Crystal  Method  Remark  Result
Ga$_{7}$Ge$_{21}$As$_{21}$Te$_{6}$S$_{45}$ glass  ML-r²SCAN+D3  a learned potential made the glass  estimated gap without tail states 1.67 eV
amorphous Al53La25Te22 oxide  ML-r2SCAN meta-GGA  a learned potential made the glass  estimated gap with tail states 3.32 eV
amorphous As16Si13Sb15Te53Se3  ML-r²SCAN+D3  a learned potential made the glass  estimated gap without tail states 1.16 eV
Ge$_{25}$As$_{17}$Te$_{28}$Se$_{30}$ glass  ML-r²SCAN+D3  a learned potential made the glass  estimated gap without tail states 1.22 eV
Ta$_{0.53}$Si$_{0.27}$Mg$_{0.2}$O$_{1.033}$N$_{0.688}$ glass  ML-HSE06 hybrid DFT  a learned potential made the glass  estimated gap with tail states 3.32 eV
Si$_{0.68}$Ti$_{0.32}$ON$_{0.667}$ glass  ML-r2SCAN meta-GGA  a learned potential made the glass  estimated gap with tail states 1.92 eV
Ta$_{8}$Ga$_{3}$Sb$_{80}$Se$_{9}$ glass  ML-HSE06 hybrid DFT  a learned potential made the glass  estimated gap without tail states 1.36 eV
Si$_{0.67}$Mg$_{0.33}$O$_{1.409}$N$_{0.174}$ glass  ML-r2SCAN meta-GGA  a learned potential made the glass  estimated gap with tail states 3.74 eV
Si$_{0.75}$La$_{0.18}$Sc$_{0.07}$O$_{1.434}$N$_{0.294}$ glass  ML-HSE06 hybrid DFT  a learned potential made the glass  estimated gap with tail states 4.74 eV
(La$_{2}$O$_{3}$)$_{0.527}$(SiO$_{2}$)$_{0.412}$(SrO)$_{0.061}$ glass  ML-r2SCAN meta-GGA  a learned potential made the glass  estimated gap with tail states 4.19 eV
amorphous As77Mg13La10 oxynitride with 26% N  ML-r2SCAN meta-GGA  a learned potential made the glass  estimated gap with tail states 2.65 eV
(Al$_{2}$O$_{3}$)$_{0.285}$(La$_{2}$O$_{3}$)$_{0.236}$(SiO$_{2}$)$_{0.374}$(Ta$_{2}$O$_{5}$)$_{0.106}$ glass  ML-HSE06 hybrid DFT  a learned potential made the glass  estimated gap with tail states 5.46 eV
Si$_{0.8}$Mg$_{0.2}$O$_{1.055}$N$_{0.497}$ glass  ML-HSE06 hybrid DFT  a learned potential made the glass  estimated gap with tail states 4.48 eV
Ge$_{25}$Te$_{56}$Se$_{19}$ glass  ML-HSE06 hybrid DFT  a learned potential made the glass  estimated gap without tail states 1.45 eV
Al$_{11}$As$_{37}$S$_{52}$ glass  ML-r²SCAN+D3  a learned potential made the glass  estimated gap without tail states 1.88 eV
Ge$_{47}$Si$_{21}$Se$_{21}$S$_{11}$ glass  ML-r²SCAN+D3  a learned potential made the glass  estimated gap without tail states 1.40 eV
(SiO$_{2}$)$_{0.529}$(Y$_{2}$O$_{3}$)$_{0.257}$(Al$_{2}$O$_{3}$)$_{0.213}$ glass  ML-HSE06 hybrid DFT  a learned potential made the glass  estimated gap with tail states 5.62 eV
amorphous Ge47S37Sb16  ML-r²SCAN+D3  a learned potential made the glass  estimated gap without tail states 1.29 eV
Si$_{24}$Te$_{76}$ glass  ML-HSE06 hybrid DFT  a learned potential made the glass  estimated gap without tail states 1.63 eV
(La$_{2}$O$_{3}$)$_{0.6}$(SiO$_{2}$)$_{0.4}$ glass  ML-r2SCAN meta-GGA  a learned potential made the glass  estimated gap with tail states 4.16 eV
Ge$_{21}$As$_{29}$Te$_{20}$S$_{30}$ glass  ML-r²SCAN+D3  a learned potential made the glass  estimated gap without tail states 1.39 eV
amorphous Si81Pt19 oxynitride with 22% N  ML-HSE06 hybrid DFT  a learned potential made the glass  estimated gap with tail states 3.56 eV
amorphous Sb20Te19S61  ML-r²SCAN+D3  a learned potential made the glass  estimated gap without tail states 1.26 eV
Ge$_{0.42}$Y$_{0.39}$Sr$_{0.19}$O$_{1.429}$N$_{0.124}$ glass  ML-r2SCAN meta-GGA  a learned potential made the glass  estimated gap with tail states 3.44 eV